Surrogate-model predictions

Q: What does surrogate hybrid DFT (HSE06) give for Se on N's site next to interstitial K in beta-Si3N4 in P63/m?
A: The E_b for neutral defects (energy released on pairing) is 2.54 eV.

Task: estimate the estimated hybrid DFT (HSE06) result for the Co–Ti complex (Coᵢ–Ti(Ga)) in zinc-blende GaP in F-43m, #216.
Answer: E_b for Ti(Ga)′ + Coᵢ× → (Ti(Ga)-Coᵢ)′ (energy released on pairing) 0.54 eV

Task: estimate the surrogate hybrid DFT (HSE06) result for the Mn–Mn complex (Mnᵢ–Mnᵢ) in zinc-blende GaAs in F-43m, #216.
Answer: E_b for E_F at the VBM (energy released on pairing) -0.27 eV

Task: estimate the ML-estimated hybrid DFT (HSE06) result for the S–C complex (SO–CO) in wurtzite ZnO in P6₃mc, #186.
Answer: E_b for E_F at the VBM (energy released on pairing) 0.62 eV

Q: What does surrogate hybrid DFT (HSE06) give for the Cu–Mo complex (Cuᵢ–Mo(Ga)) in β-Ga₂O₃?
A: The E_b for Mo(Ga)• + Cuᵢ• → (Mo(Ga)-Cuᵢ)•• (energy released on pairing) is -0.11 eV.

Q: What does surrogate hybrid DFT (HSE06) give for interstitial Cl next to interstitial Ni in MgO in Fm-3m?
A: The E_b for Clᵢ′ + Niᵢ× → (Clᵢ-Niᵢ)′ (energy released on pairing) is 0.54 eV.

Task: estimate the estimated hybrid DFT (HSE06) result for the N–F complex (Nᵢ–Fᵢ) in diamond cubic Si in Fd-3m, #227.
Answer: E_b for E_F at the CBM (energy released on pairing) 1.47 eV

Q: What does ML-hybrid DFT (HSE06) give for the O–Ca complex (Oᵢ–Ca(Al)) in alpha-Al₂O₃?
A: The E_b for Ca(Al)′ + Oᵢ× → (Ca(Al)-Oᵢ)′ (energy released on pairing) is 0.65 eV.